Machine-learning estimates, not calculations

ML-r2SCAN+rVV10 gives hexagonal niobium gallium carbide (0001)/rhombohedral bismuth ferrite (112̄0) (remark: this method failed a lab check: work of separation) a work of separation of 3.8 J/m².
ML-r2SCAN+rVV10 predicts that inverse perovskite Ti₃AlN(100)/hexagonal tungsten carbide (101̄1) has a work of separation of 4.08 J/m².
ML-r2SCAN+rVV10 predicts that I41md NbAs(001) on P63/mmc AuSn(10-10) has a work of separation of 2.76 J/m².
ML-r2SCAN+rVV10 predicts that WC-type zirconium monotelluride (101̄0)/triclinic magnesium pyrovanadate (001) (remark: this method failed a lab check: work of separation) has a work of separation of 0.37 J/m².